Learned estimates of DFT results for real and hypothetical materials (not first-principles results).

At the ML-r2SCAN level, tetragonal NH<sub>6</sub>PO<sub>4</sub> shows a ΔE<sub>f</sub> of -1.26 eV/atom.

At the ML-r2SCAN level, Hf<sub>16</sub>VGa<sub>2</sub>Fe<sub>3</sub> (Cmc2<sub>1</sub>, orthorhombic) shows a Drude plasma frequency of 1.63 eV.